Estimated by a model fitted to DFT

Cu3Au(111) (Pm-3m)/LaZn(111) (Pm-3m) | ML-r²SCAN+rVV10 | ideal work of separation (W_sep) 2.6 J/m2
C2/m CuAl(001) on Fm-3m YSb(100) | ML-r²SCAN+rVV10 | ideal work of separation (W_sep) 1.6 J/m2
P-6m2 WC(11-20) on P63/mmc Mg(0001) | ML-r²SCAN+rVV10 | ideal work of separation (W_sep) 2.6 J/m2
Fm-3m Ag(100) on Fd-3m LaRu2(111) | ML-r²SCAN+rVV10 | ideal work of separation (W_sep) 1.9 J/m2
TiAl(101)/BaO(001) stack | ML-r²SCAN+rVV10 (remark: this method failed a lab check: a work of adhesion's change between two substrates) | separation work 1.1 J/m2
InS(100) (Pnnm)/BaTiO3(010) (Amm2) | ML-r²SCAN+rVV10 | ideal work of separation (W_sep) 0.6 J/m2
AuZn(110) (Pm-3m)/TaNi3(010) (Pmmn) | ML-r²SCAN+rVV10 | ideal work of separation (W_sep) 3.6 J/m2
Pd5B2(100) (C2/c)/Ni2Ge(001) (Pnma) | ML-r²SCAN+rVV10 | ideal work of separation (W_sep) 3.5 J/m2